ML-r²SCAN+rVV10 gives α-In2Se3 monolayer (octahedral In down) on a MoSi2 (110) electrode a unrelaxed work of separation of 1.24 J/m².
ML-DFT-HSE06 gives InS3Tl [P31c, trigonal] a predicted band gap of 1.33 eV.
ML-DFT-r2SCAN gives CaNP [P21/m, monoclinic] a shear modulus of 45.9 GPa.
ML-r²SCAN+rVV10 with HSE06 band edges gives GaTe monolayer on an As (0001) electrode (remark: this method failed a lab check) an electron barrier of 0.68 eV.
ML-r²SCAN with HSE06 band edges predicts that the AlGaN2 (000-1)–Pd2As interface (remark: this method failed a lab check) has an electron barrier of 2.99 eV.
ML-r²SCAN+rVV10 with HSE06 band edges gives an As interstitial in As2Mg2Ra [P-3m1, trigonal] (defect formation energy minimized over growth conditions) (remark: further charges may be stable) a formation energy with Fermi level in mid gap of 2.31 eV.
ML-DFT-r2SCAN gives Pa3Tc2CoTe3 [P-62m] a predicted band gap of 0.00 eV.
ML-DFT-r2SCAN gives amorphous SiO2 covered by Cr3Sr (remark: a learned potential made the glass; this method failed a lab check) an effective work function of 2.96 eV.
ML-r²SCAN+rVV10 predicts that amorphous Ga24Ge15Se61 (remark: a learned potential made the glass) has a Young's modulus of 28.7 GPa.
ML-DFT-r2SCAN predicts that MgO6PtTe [I-4, tetragonal] has a static dielectric constant of 11.2.
ML-DFT-r2SCAN gives Ni3RhSi8 [Pm-3m, cubic] a mean linear thermal expansion at 300 K of 9.1 ppm/K.
ML-DFT-r2SCAN gives RbPtBe2 [R-3m] a predicted band gap of 0.00 eV.
ML-r²SCANh gives AcCdGeS5 [P21/c, monoclinic] (remark: without LO-TO splitting) a highest zone-center phonon frequency of 461 cm-1.
ML-r²SCAN+U predicts that the (001) face of BaO18V13 [P-1, triclinic] (from the bulk band edges) has an ionization energy of 3.38 eV.
ML-PBEsol+U gives Cu2O3Sr [Pmmn, orthorhombic] an electronic permittivity of 6.36.
ML-r²SCAN with HSE06 band edges gives Br on Se's site in GaSe [I4/mcm] (in the growth that favours it most) (remark: further charges may be stable) a formation energy with Fermi level in mid gap of 0.85 eV.